Estimates from a network trained on simulations.

crystal	symmetry	case	functional	remark	result
potassium rubidium indium sulfide (K₃Rb₂In₅S₁₀)	No. 11	-	ML-DFT (r2SCAN)	-	mean electron effective mass 0.36 electron masses
amorphous Si59Ge21S20	-	-	ML-r²SCAN+rVV10	a learned potential made the glass	formation energy -0.03 eV/atom
a-As₅₇Si₁₈Se₂₅	-	-	ML-r²SCAN+rVV10	a learned potential made the glass	density 4.07 g/cm³
hafnium scandium nitride (HfSc₃N₂)	No. 38	-	ML-DFT (r2SCAN)	-	formation energy -1.41 eV per atom
PbB₂S₄	No. 66	-	an ML model of an optimally tuned hybrid with spin-orbit coupling	-	predicted band gap 2.76 eV
SrAg3Al	Cmcm	(001) surface	ML-DFT (r2SCAN)	-	work function 3.50 eV
trigonal beryllium fluoride (101̄0)/Ca₂MgN₂ (001) [I4/mmm] heterointerface	-	-	ML-r²SCAN+rVV10 with HSE06 band edges	-	valence offset (film less substrate) -6.74 eV
amorphous La53Cu26Ta21 oxide	-	-	ML-DFT (r2SCAN)	a learned potential made the glass	static dielectric constant 22.4
ruthenium (0001) bonded to Si-terminated pentatungsten trisilicide (110) (W5Si3 type)	-	-	ML-r²SCAN+rVV10	this method failed a lab check	work of separation 4.42 J/m²
scandium (0001) bonded to barium fluoride (111) (fluorite type)	-	-	ML-r²SCAN+rVV10	this method failed a lab check	work of separation 0.82 J/m²
Sc₈GePbSe₆	No. 65	neutral Se vacancy defect, μ_Se at the Se-rich limit	ML-DFT (r2SCAN)	-	formation energy 4.27 eV
a-Si₀.₇₂Al₀.₂₈O₀.₃₆₈N₀.₉₉₅	-	-	ML-r²SCAN with HSE06's shift	a learned potential made the glass; this method failed a lab check	predicted Tauc gap 4.82 eV